Rough figures, taken from calculations and perturbed at random

HfO2 in Pca21, Mg on Hf's site next to Ti on Hf's site by approximate HSE06 (remark: the host may rearrange around Mg_Hf–Ti_Hf(0)) → E(0/-2) - E_VBM 0.98 eV
quartz (SiO2) in #154, hafnium–fluorine complex (Hf_{Si}–F_{i}) by approximate HSE06 (remark: the host may rearrange around Hf_Si–F_i(0); Hf_Si–F_i can rearrange into a lower defect; F_i can rearrange into a lower defect) → complex binding energy (energy released on pairing) for Hf_{Si}⁰ + F_{i}⁰ -> (Hf_{Si}–F_{i})⁰ 0.28 eV
4H-SiC in P63mc, vanadium (V, which isn't a vacancy) on Si's site next to interstitial H by approximate HSE06 → complex binding energy (energy released on pairing) for vanadium_{Si}⁺¹ + H_{i}⁺¹ -> (vanadium_{Si}–H_{i})⁺² 0.49 eV
theta-Al2O3, nitrogen–nitrogen complex (N_{O}–N_{O}) by approximate HSE06 → complex binding energy (energy released on pairing) for N_{O}⁺¹ + N_{O}⁺² -> (N_{O}–N_{O})⁺³ 3.05 eV